These calculated values have been blurred a little, so none is exact

{"compound": "zircon-type ZrSiO₄", "system": "migration of the chlorine interstitial, charge state +1", "method": "approximate HSE06", "migration barrier (along [0 0 1]) [eV]": 0.14}
{"compound": "Ge", "system": "tin at a substitutional site complexed with nitrogen at a substitutional site", "method": "approximate HSE06", "binding energy (positive if they attract) (between neutral defects) [eV]": 0.05}
{"compound": "diamond cubic Si", "space_group": "Fd-3m", "system": "Pt on Si's site next to a vacancy of Si", "method": "approximate HSE06", "binding energy (positive if they attract) (Pt_Si(-1) + v_Si(-1) → Pt_Si–v_Si(-2)) [eV]": 3.93}
{"compound": "polar orthorhombic HfO₂", "space_group": "#29", "system": "oxygen interstitial complexed with a hydrogen interstitial", "method": "approximate HSE06", "binding energy (positive if they attract) (Fermi level at the conduction band's bottom) [eV]": 0.35}
{"compound": "α-Al₂O₃", "system": "zinc on the aluminum site complexed with magnesium on the aluminum site", "method": "approximate HSE06", "binding energy (positive if they attract) (Mg_Al(-1) + Zn_Al(0) → Mg_Al–Zn_Al(-1)) [eV]": 0.35}
{"compound": "HfZrO4", "space_group": "Pc", "system": "F on O's site next to a vacancy of O, an ordered alloy", "method": "approximate HSE06", "transition level above valence band (+1/0) [eV]": 4.71}
{"compound": "rhombohedral LaAlO₃", "system": "migration of the boron interstitial, charge state +3", "method": "approximate r2SCAN", "migration barrier (within the (0 0 1) plane) [eV]": 1.91}
{"compound": "SiO2", "space_group": "P3221", "system": "Ar migration by the interstitial mechanism, α-quartz, charge 0", "method": "approximate r2SCAN", "migration barrier (along [0 0 1]) [eV]": 0.49}
{"compound": "CdTe", "system": "cadmium vacancy defect complexed with phosphorus on the tellurium site", "method": "approximate HSE06", "remark": "the host may rearrange around P_Te–v_Cd(-1); P_Te–v_Cd can rearrange into a lower defect", "binding energy (positive if they attract) (P_Te(-1) + v_Cd(0) → P_Te–v_Cd(-1)) [eV]": 0.02}
{"compound": "hexagonal La2O3", "space_group": "P-3m1", "system": "Al on La's site next to F on O's site", "method": "approximate HSE06", "transition level above valence band (+1/0) [eV]": 4.46}
{"compound": "SnO", "space_group": "P4/nmm", "system": "Al migration by the interstitial mechanism, tetragonal, charge +1", "method": "approximate HSE06", "remark": "r2SCAN's barrier changed by +0.39 eV from the smaller supercell to the larger, so it may not be converged in the cell's size", "migration barrier (within the (0 0 1) plane) [eV]": 2.29}
{"compound": "4H-SiC", "system": "vanadium on the silicon site complexed with a silicon antisite on the carbon site", "method": "approximate HSE06", "binding energy (positive if they attract) (Si_C(0) + vanadium_Si(+1) → Si_C–vanadium_Si(+1)) [eV]": 1.03}
{"compound": "β-Ga₂O₃", "system": "indium on the gallium site complexed with carbon on the oxygen site", "method": "approximate HSE06", "remark": "C_O–In_Ga(+4) may not be converged", "binding energy (positive if they attract) (C_O(+4) + In_Ga(0) → C_O–In_Ga(+4)) [eV]": -0.17}
{"compound": "diamond (C)", "system": "sulfur at a substitutional site complexed with phosphorus at a substitutional site", "method": "approximate HSE06", "binding energy (positive if they attract) (P_C(0) + S_C(-1) + e⁻ → P_C–S_C(-2)) [eV]": 2.11}
{"compound": "GaN", "system": "gallium vacancy defect complexed with oxygen on the nitrogen site", "method": "approximate HSE06", "binding energy (positive if they attract) (O_N(+1) + v_Ga(-1) → O_N–v_Ga(0)) [eV]": 1.44}
{"compound": "zircon-type HfSiO₄", "system": "migration of the tungsten interstitial, charge state +6", "method": "approximate r2SCAN", "migration barrier (along [0 0 1]) [eV]": 0.83}